Machine-learning estimates, not calculations

* baddeleyite (ZrO2), complex formed by a boron-for-zirconium substitution and a magnesium-for-zirconium substitution: estimated hybrid DFT (HSE06) E_bind (B_{Zr}′ + Mg_{Zr}^× ⇌ (B_{Zr}-Mg_{Zr})′, positive = bound) 1.15 eV
* 2H-MoS2, complex formed by a fluorine-for-sulfur substitution and a selenium-for-sulfur substitution: estimated hybrid DFT (HSE06) E_bind (neutral pair from neutral constituents, positive = bound) 0.05 eV
* 4H-SiC, indium diffusing interstitially, 1+ charge state: ML-predicted DFT (r2SCAN) migration barrier 2.22 eV
* α-quartz SiO2, complex formed by a tin-for-silicon substitution and a missing oxygen atom: estimated hybrid DFT (HSE06) E_bind (Fermi level at the conduction band minimum, positive = bound) 2.14 eV
* AlN, complex formed by a beryllium interstitial and a hydrogen interstitial: ML-hybrid DFT (HSE06) E_bind (Be_{i}^•• + H_{i}′ ⇌ (Be_{i}-H_{i})^•, positive = bound) 2.23 eV
* monoclinic HfO2, tungsten diffusing interstitially, 6+ charge state: estimated hybrid DFT (HSE06) migration barrier 2.45 eV
* ZrSiO4 [I41/amd], O on Zr's site next to interstitial Mn: estimated hybrid DFT (HSE06) (remark: shallow levels aren't counted) (+/0) thermodynamic transition level above the valence band edge 2.81 eV
* β-Ga2O3, complex formed by a zinc-for-gallium substitution and the oxygen self-interstitial: ML-hybrid DFT (HSE06) E_bind (Zn_{Ga}′ + O_{i}′′ ⇌ (Zn_{Ga}-O_{i})′′′, positive = bound) -0.63 eV
* corundum Al2O3, gallium diffusing interstitially, 1- charge state: surrogate DFT (r2SCAN) migration barrier 1.58 eV